# Predictions of a model fitted to DFT for real and hypothetical materials (not simulated directly)

When B1 Hf2 Sb1 [No. 58] is calculated with ML-r2SCAN, the formation enthalpy is -0.70 eV atom⁻¹.